Machine-learning estimates, not calculations

Task: estimate the estimated r²SCAN+rVV10 result for V3B2(110) [P4/mbm]/CaCd2As2(10-11) [P-3m1] (remark: this method failed a lab check: work of separation).
Answer: ideal work of separation (W_sep) 2.4 J/m2